amorphous Si63Al28Ti9 oxide
functional: ML-DFT-r2SCAN
remark: a learned potential made the glass
predicted bandgap with tail states: 3.23 eV

amorphous Al48Si41V11 oxide
functional: ML-DFT-HSE06
remark: a learned potential made the glass
predicted bandgap with tail states: 4.47 eV

Al0.39Ta0.38Si0.23Ox glass
functional: ML-DFT-r2SCAN
remark: a learned potential made the glass
predicted bandgap with tail states: 3.76 eV

amorphous Si92Sc8 oxynitride with 40% N
functional: ML-DFT-r2SCAN
remark: a learned potential made the glass
predicted bandgap with tail states: 3.14 eV

amorphous S31Sb18Ge51
functional: ML-DFT-HSE06
remark: a learned potential made the glass
predicted E_gap (excl. tail states): 1.52 eV

Si–Te glass (22 at.% Si and 78 at.% Te)
functional: ML-r²SCAN+D3
remark: a learned potential made the glass
predicted E_gap (excl. tail states): 1.18 eV

Si-Mg-O-N glass (cation ratio Si:Mg = 68:32, N/(N+O) = 0.06)
functional: ML-DFT-HSE06
remark: a learned potential made the glass
predicted bandgap with tail states: 4.91 eV

Si–Sb–Te glass (26 at.% Si, 7 at.% Sb and 67 at.% Te)
functional: ML-DFT-HSE06
remark: a learned potential made the glass
predicted E_gap (excl. tail states): 1.68 eV

amorphous Si69La16Mg15 oxide
functional: ML-DFT-HSE06
remark: a learned potential made the glass
predicted bandgap with tail states: 5.70 eV

amorphous Si73Al17Ta10 oxynitride with 14% N
functional: ML-DFT-HSE06
remark: a learned potential made the glass
predicted bandgap with tail states: 4.16 eV

amorphous Ta64As28La8 oxide
functional: ML-DFT-HSE06
remark: a learned potential made the glass
predicted bandgap with tail states: 4.66 eV

Si0.69Al0.24Ti0.07Ox glass
functional: ML-DFT-HSE06
remark: a learned potential made the glass
predicted bandgap with tail states: 4.72 eV

Si-Ta-O-N glass (cation ratio Si:Ta = 61:39, N/(N+O) = 0.29)
functional: ML-DFT-HSE06
remark: a learned potential made the glass
predicted bandgap with tail states: 3.36 eV

amorphous Mg38Ti36Sb26 oxide
functional: ML-DFT-HSE06
remark: a learned potential made the glass
predicted bandgap with tail states: 4.21 eV

Ge–Si–Te–S glass (15 at.% Ge, 12 at.% Si, 20 at.% Te and 53 at.% S)
functional: ML-r²SCAN+D3
remark: a learned potential made the glass
predicted E_gap (excl. tail states): 1.74 eV

Al0.43Ta0.36Y0.21Ox glass
functional: ML-DFT-HSE06
remark: a learned potential made the glass
predicted bandgap with tail states: 5.04 eV

As–Te glass (66 at.% As and 34 at.% Te)
functional: ML-DFT-HSE06
remark: a learned potential made the glass
predicted E_gap (excl. tail states): 1.41 eV

Si-Y-Sr-O-N glass (cation ratio Si:Y:Sr = 53:27:20, N/(N+O) = 0.21)
functional: ML-DFT-HSE06
remark: a learned potential made the glass
predicted bandgap with tail states: 4.46 eV

Ge–As–Se glass (28 at.% Ge, 15 at.% As and 57 at.% Se)
functional: ML-DFT-HSE06
remark: a learned potential made the glass
predicted E_gap (excl. tail states): 2.08 eV

silicon-selenium glass (30 at.% Si and 70 at.% Se)
functional: ML-DFT-HSE06
remark: a learned potential made the glass
predicted E_gap (excl. tail states): 2.95 eV

Si0.63Mg0.37Ox glass
functional: ML-DFT-HSE06
remark: a learned potential made the glass
predicted bandgap with tail states: 5.49 eV

Mg0.41Ti0.35Y0.24Ox glass
functional: ML-DFT-HSE06
remark: a learned potential made the glass
predicted bandgap with tail states: 4.49 eV

Sn–Ge–Sb–Se glass (61 at.% Sn, 5 at.% Ge, 12 at.% Sb and 22 at.% Se)
functional: ML-r²SCAN+D3
remark: a learned potential made the glass
predicted E_gap (excl. tail states): 1.15 eV

amorphous Al65Si23Sc12 oxide
functional: ML-DFT-HSE06
remark: a learned potential made the glass
predicted bandgap with tail states: 5.52 eV